Co5WMg2B2 (space group P4/mbm)
functional: ML-r²SCAN
plasma frequency: 2.45 eV

AlRh4Sc2Si3 (space group P-4m2)
functional: ML-r²SCAN
plasma frequency: 4.05 eV